| crystal | functional | remark | result |
|---|---|---|---|
| interface between CoSn₂ and ZnS(001) | ML-DFT (r2SCAN) | - | interface energy 0.69 J/m² |
| GaNi on amorphous HfO2 | ML-DFT (r2SCAN) | a learned potential made the glass; this method failed a lab check | effective work function 4.00 eV |